| formula | symmetry | system | functional | remark | result |
|---|---|---|---|---|---|
| beta-hafnium | - | dilute Nb impurity | ML-DFT-r2SCAN | - | impurity solution energy relative to its pure element 0.49 eV |
| KTa$_x$Nb$_{1-x}$O$_3$ (x = 0.25)–CaSn$_x$Ge$_{1-x}$O$_3$ (x = 0.75) heterointerface, (001) orientation, at the in-plane lattice constant of AgTa$_{0.25}$Sb$_{0.75}$O$_3$ | - | - | an ML model of a dielectric-dependent hybrid with spin–orbit coupling | this method failed a lab check | conduction band discontinuity ΔE$_c$ (positive if higher in CaSn$_{0.75}$Ge$_{0.25}$O$_3$) 1.23 eV |
| CaMn$_4$Ge$_6$(100) surface | #121 | - | ML-DFT-r2SCAN | - | γ$_{surf}$ 0.89 J m-2 |
| La3SbO3 | C2/m | F on O's site, in the growth that favours it most | ML-r2SCAN with HSE06 band edges | further charges may be stable | formation energy with the Fermi level at midgap 0.48 eV |
| bismuth | #166 | dilute Y impurity | ML-r2SCAN+rVV10 | - | impurity solution energy relative to its pure element -0.85 eV |
| AgAsSe$_2$ | #148 | Br substitutional on Se, growth conditions most conducive to defect formation | ML-r2SCAN+rVV10 with HSE06 band edges | further charges may be stable | formation energy with the Fermi level at midgap 1.17 eV |
| a-(Ta$_2$O$_5$)$_{0.87}$(Al$_2$O$_3$)$_{0.13}$ | - | - | ML-DFT-HSE06 | a learned potential made the glass | estimated bandgap energy with band tails included 4.59 eV |
| RbBBr3 | Pnnm | - | ML-r2SCAN+rVV10 | - | average electron effective mass 0.82 mₑ |
| SrLaAlTcO6 | P-1 | - | ML-DFT-r2SCAN | - | shear modulus G 96 GPa |
| Cs$_5$AuI$_4$ | #12 | - | ML-r2SCAN+rVV10 and HSE06 | - | static k value 5.80 |
| BeSb$_3$ | #12 | Be–Sb antisite pair, charge: 0 | ML-r2SCAN+rVV10 | - | antisite pair formation energy (nearby sites) 2.07 eV |
| Al$_x$Ga$_{1-x}$As (x = 0.3125)–In$_x$Ga$_{1-x}$P (x = 0.125) heterointerface, (001) orientation, at the in-plane lattice constant of GaP | - | - | ML-HSE06 with spin–orbit coupling | this method failed a lab check | conduction band discontinuity ΔE$_c$ (positive if higher in In$_{0.125}$Ga$_{0.875}$P) 0.07 eV |
| KB$_2$C | #51 | - | ML-DFT-r2SCAN | - | bulk elastic modulus 78 GPa |
| Bi(0001)–BaO-terminated BaZrO$_3$(001) (cubic perovskite structure) interface | - | - | ML-r2SCAN+rVV10 with HSE06 band edges | - | n-SBH 2.84 eV |
| SrZrB$_2$S$_6$ | #148 | - | ML-DD-r2SCANH with spin-orbit coupling | - | estimated electronic band gap 2.99 eV |
| Ga$_2$Si$_2$O$_7$ | #14 | Mg substitutional on Ga | ML-r2SCAN with HSE06 band edges | further charges may be stable | acceptor ionization energy (0/−) 1.73 eV |